# Surrogate-model predictions for known or invented materials (not simulated directly)

ML-DFT-r2SCAN run on YAsS (space group Pnma) finished: me*[001] = 0.46 m₀
ML-DFT-r2SCAN run on LaScO3 (space group I4/mcm) finished: me*[001] = 0.89 m₀
ML-DFT-r2SCAN run on Rh2SeSF2 (space group P21/m) finished: me*[001] = 0.99 m₀
ML-DFT-r2SCAN run on CaNiOS (space group P4/nmm) finished: me*[001] = 4.9 m₀
ML-r2SCAN+rVV10 run on S7H7N3 (space group P-31m) finished: me*[001] = 1.57 m₀
ML-r2SCAN+rVV10 run on Na2SnBr6 (space group R-3) finished: me*[001] = 0.88 m₀
ML-DFT-r2SCAN run on Cs4K3NaSn4O12 (space group Pm) finished: me*[001] = 0.47 m₀
ML-DFT-r2SCAN run on NaZnAlF6 (space group P-31c) finished: me*[001] = 0.63 m₀
ML-r2SCAN+U run on TmTiO3 (space group Pnma) finished: me*[001] = 2.76 m₀
ML-DFT-r2SCAN run on NaTbSe2 (space group I41/amd) finished: me*[001] = 0.72 m₀
ML-DFT-r2SCAN run on Fr4Gd2Pd2CF12 (space group P-1) finished: me*[001] = 6.4 m₀
ML-DFT-r2SCAN run on K2H4AsP (space group Pmm2) finished: me*[001] = 0.54 m₀
ML-DFT-r2SCAN run on TlV3O6(PoO3)2 (space group P63) finished: me*[001] = 8.3 m₀
ML-r2SCAN+rVV10 run on Sr5SiP2 (space group Pnma) finished: me*[001] = 0.84 m₀
ML-DFT-r2SCAN run on LuTaO4 (space group I-4c2) finished: me*[001] = 3.1 m₀
ML-DFT-r2SCAN run on Li4HfSe4 (space group I-42m) finished: me*[001] = 1.29 m₀